VTaSb$_2$Se$_2$ (P4mm, no. 99); ML-r2SCAN meta-GGA; compression modulus: 72 GPa
F-43m CdTe(111)B on F-43m ZnTe(110); ML-r2SCAN+rVV10 with HSE06 band edges; valence band offset ΔE$_v$ (positive if lower in the substrate): -0.16 eV
interface between zirconium carbide and germanium(110); ML-r2SCAN with HSE06 band edges (remark: this method failed a lab check); Schottky barrier Φ$_n$: 0.50 eV
interface between LaRh$_2$ and 3C-SiC(110); ML-r2SCAN with HSE06 band edges (remark: this method failed a lab check); Schottky barrier Φ$_n$: 0.72 eV